Sc8Hf2Zr (C2/m) | ML-r2SCAN meta-GGA | plasma frequency 1.92 eV